ML-r2SCAN+rVV10 gives B3Cl6H6N3 (space group Pnma) (at 300 K) an isotopically pure lattice thermal conductivity of 1.72 W/(m K).
ML-DFT-r2SCAN predicts that As4CdGa4S (space group R3m) (at 300 K) has an isotopically pure lattice thermal conductivity of 16.6 W/(m K).
ML-r2SCAN+rVV10 predicts that Cl11In2Ni3Rb3 (space group Pnma) (at 300 K) has an isotopically pure lattice thermal conductivity of 0.38 W/(m K).
ML-DFT-r2SCAN predicts that As2Ge5Si7 (space group P3m1) has a mean lattice thermal conductivity with one isotope of each element at 300 K by the Boltzmann equation in r2SCAN of 55 W/(m K).
ML-r2SCAN+rVV10 gives AgAu2ClI2 (space group P2) (temperature: 300) a mean lattice thermal conductivity with one isotope of each element at 300 K by the Boltzmann equation in r2SCAN of 0.34 W/(m K).
ML-DFT-r2SCAN gives Ge3Ni4O6Se18SiTe4 (space group P-1) a mean lattice thermal conductivity with one isotope of each element at 300 K by the Boltzmann equation in r2SCAN of 0.99 W/(m K).
ML-r2SCAN+rVV10 predicts that HfI2 (space group P6_3/mmc) (temperature: 300) has a mean lattice thermal conductivity with one isotope of each element at 300 K by the Boltzmann equation in r2SCAN of 10.3 W/(m K).
ML-DFT-r2SCAN gives B6N4O4Sr (space group C2/c) (temperature: 300) a mean lattice thermal conductivity with one isotope of each element at 300 K by the Boltzmann equation in r2SCAN of 9.9 W/(m K).
ML-DFT-r2SCAN predicts that O5Sr2Tb2 (space group C2/c) (temperature: 300) has a mean lattice thermal conductivity with one isotope of each element at 300 K by the Boltzmann equation in r2SCAN of 4.2 W/(m K).
ML-DFT-r2SCAN predicts that Cd3InAlO6 (space group R3m) has a mean lattice thermal conductivity with one isotope of each element at 300 K by the Boltzmann equation in r2SCAN of 8.2 W/(m K).
ML-r2SCAN+rVV10 gives Fr2SiP2 (space group Ibam) (temperature: 300) a mean lattice thermal conductivity with one isotope of each element at 300 K by the Boltzmann equation in r2SCAN of 1.55 W/(m K).
ML-r2SCAN+U predicts that Ca2Zn6GaFe3Rh12O32 (space group I41/acd) (at 300 K) has an isotopically pure lattice thermal conductivity of 15.7 W/(m K).
ML-DFT-r2SCAN predicts that Sr2RbMg2Bi3 (space group P63/mmc) (at 300 K) has an isotopically pure lattice thermal conductivity of 1.61 W/(m K).
ML-DFT-r2SCAN predicts that F6SnZn (space group C2/c) (at 300 K) has an isotopically pure lattice thermal conductivity of 3.6 W/(m K).
ML-r2SCAN+rVV10 gives CdCsScTe3 (space group Cmcm) (at 300 K) an isotopically pure lattice thermal conductivity of 1.05 W/(m K).
ML-r2SCAN+U gives MoO6VY2 (space group P2_1/c) (at 300 K) an isotopically pure lattice thermal conductivity of 5.8 W/(m K).
ML-DFT-r2SCAN predicts that F8HfZn2 (space group Pbam) (at 300 K) has an isotopically pure lattice thermal conductivity of 2.41 W/(m K).
ML-DFT-r2SCAN predicts that Au2CuTaTe4 (space group P-42c) has a mean lattice thermal conductivity with one isotope of each element at 300 K by the Boltzmann equation in r2SCAN of 2.06 W/(m K).
ML-DFT-r2SCAN predicts that Ca4GeNb2O11 (space group Pccm) (temperature: 300) has a mean lattice thermal conductivity with one isotope of each element at 300 K by the Boltzmann equation in r2SCAN of 3.4 W/(m K).
ML-r2SCAN+rVV10 gives C4H8F2BeO2 (space group C2/c) (at 300 K) an isotopically pure lattice thermal conductivity of 1.68 W/(m K).
ML-DFT-r2SCAN predicts that SrPbTiSnS6 (space group P21/m) (at 300 K) has an isotopically pure lattice thermal conductivity of 1.05 W/(m K).
ML-r2SCAN+U predicts that CsO4PPb (space group Pnma) (at 300 K) has an isotopically pure lattice thermal conductivity of 0.69 W/(m K).
ML-DFT-r2SCAN predicts that BiCl4La3O4 (space group Pmm2) has a mean lattice thermal conductivity with one isotope of each element at 300 K by the Boltzmann equation in r2SCAN of 2.91 W/(m K).
ML-r2SCAN+U gives Co2O13Ru2Sr8 (space group C2/m) (at 300 K) an isotopically pure lattice thermal conductivity of 3.5 W/(m K).